At the ML-DFT-r2SCAN level, orthorhombic ordered Sr0.5Ca0.5CO3 [Pmc2_1] shows a shear modulus of 32.0 GPa.